# Values estimated by a neural network (not first-principles results)

| compound | theory | intergranular segregation free energy [eV] |
|---|---|---|
| B in Ni at 400 K | ML-r2SCAN | -1.62 |
| solid solution of oxygen in aluminum at a temperature of 500 K | ML-r2SCAN | -0.34 |
| solid solution of iron in silver at a temperature of 600 K | ML-r2SCAN | -0.10 |
| solid solution of scandium in copper at a temperature of 550 K | ML-r2SCAN | -0.83 |
| solid solution of thallium in gold at a temperature of 600 K | ML-r2SCAN | -0.38 |
| solid solution of osmium in molybdenum at a temperature of 900 K | ML-r2SCAN | -0.85 |
| solid solution of titanium in platinum at a temperature of 850 K | ML-r2SCAN | 0.04 |
| O in an hcp Co matrix (T = 650 K) | ML-r2SCAN | -0.88 |
| I in Al at 650 K | ML-r2SCAN | -1.78 |
| solid solution of strontium in nickel at a temperature of 550 K | ML-r2SCAN | -2.20 |
| B in Mo at 700 K | ML-r2SCAN | -2.93 |
| C in an hcp Co matrix (T = 600 K) | ML-r2SCAN | -0.56 |